ML estimates for possibly hypothetical materials (not simulated directly).

Compound  Space group  Case  Functional  Result
NiThTeO6  P-31c  -  ML-DFT-r2SCAN  r2SCAN gap without the coupling 3.32 eV
Sc6CoSb2  P-62m  -  ML-DFT-r2SCAN  sunlight absorbed by an opaque piece 51.9 %
SrUGaMoO8  C2/c  at 300 K  ML-r²SCAN+U  four phonon percent of heat carrying phonons scattering 8.6
In0.875Ga0.125As/Ge0.90625Sn0.09375 on Si0.53125Ge0.46875(001)  -  -  ML-HSE06 + SOC  predicted first layer's gap 0.357 eV
Ba3Pt8Au  R3m  -  ML-DFT-r2SCAN  Debye temperature 209 K
BiO(SO4)  P-1  -  ML-DFT-r2SCAN  hole polaron mass 4.2 m_e
SrAu6Pt4  P-6m2  -  ML-DFT-r2SCAN  daylight through a 10 nm film 28.2 %
SmCo2As2  I4/mmm  -  ML-DFT-r2SCAN  density 8.68 g/cm³